Machine-learning estimates for materials that may not exist (not first-principles results).

compound, symmetry, system, functional, lattice thermal conductivity including grain-boundary scattering (100 nm grains) [W/m-K]
SrAg2ZrTe4, "I222, no. 23", T/K = 300, ML-r²SCAN+rVV10, 0.368
RaPtPoO6, P312, at 300 K, ML-r2SCAN meta-GGA, 3.96
K3SbS3, P213, at 300 K, ML-r²SCAN+rVV10, 0.48
Cs3LiV4Ag8S16, P21/c, at 300 K, ML-r²SCAN+rVV10, 0.345
Ba5Re3Si9Sn2P15, "P-1, no. 2", T/K = 300, ML-r²SCAN+rVV10, 1.33
LiHoW2O8, "P2/c, no. 13", T/K = 300, ML-r2SCAN meta-GGA, 1.54
La3Ag3Bi4, I-43d, at 300 K, ML-r²SCAN+rVV10, 1.04
SrIn2P2, "P21/m, no. 11", T/K = 300, ML-r²SCAN+rVV10, 2.55
Bi2SeSI2, "Pm, no. 6", T/K = 300, ML-r²SCAN+rVV10, 0.75
Sr2(CN2)F2, "P-3m1, no. 164", T/K = 300, ML-r2SCAN meta-GGA, 3.91
SnHf3O8, P-1, at 300 K, ML-r2SCAN meta-GGA, 4.4
BaCdCa2Se4, "P2/m, no. 10", T/K = 300, ML-r²SCAN+rVV10, 1.04
BaSrPdF6, "Aea2, no. 41", T/K = 300, ML-r²SCAN+rVV10, 1.14
CrOBr, "P2/c, no. 13", T/K = 300, ML-r²SCAN+U+rVV10, 10.0
Cs2SnPoSe2, P21/m, at 300 K, ML-r²SCAN+rVV10, 0.330
SnGeBi2O7, "C2, no. 5", T/K = 300, ML-r²SCAN+U, 1.29
Ba2ZrTe2Se2, P21/m, at 300 K, ML-r²SCAN+rVV10, 0.71
SeO3, "P21/c, no. 14", T/K = 300, ML-r²SCAN+rVV10, 3.51
Hg2Zn7F18, "P-1, no. 2", T/K = 300, ML-r2SCAN meta-GGA, 1.52
MgTiGeO5, Cc, at 300 K, ML-r2SCAN meta-GGA, 3.31
Sc2SeS2, "Immm, no. 71", T/K = 300, ML-r²SCAN+rVV10, 6.4
RbCaInS2, Pcca, at 300 K, ML-r²SCAN+rVV10, 0.96
Na4Mg4SnGe2Se12, "P-1, no. 2", T/K = 300, ML-r2SCAN meta-GGA, 0.58
Ca2BeO3, "Cmc21, no. 36", T/K = 300, ML-r2SCAN meta-GGA, 5.8
YBi7Ge6O24, "R3, no. 146", T/K = 300, ML-r2SCAN meta-GGA, 0.92
NdAlO3, "Pnma, no. 62", T/K = 300, ML-r2SCAN meta-GGA, 5.4
NiMnTi2O6, "R3, no. 146", T/K = 300, ML-r²SCAN+U, 5.5
MgAl2Te4, "Pmm2, no. 25", T/K = 300, ML-r²SCAN+rVV10, 3.96
Ra2(SiN2)F2, "P-3m1, no. 164", T/K = 300, ML-r2SCAN meta-GGA, 2.10
Gd2YScTe2O12, P-1, at 300 K, ML-r²SCAN+U, 2.74
Ag2Sc2ThS6, "P-31m, no. 162", T/K = 300, ML-r2SCAN meta-GGA, 0.89
BaAg2ZrS4, I222, at 300 K, ML-r²SCAN+rVV10, 0.55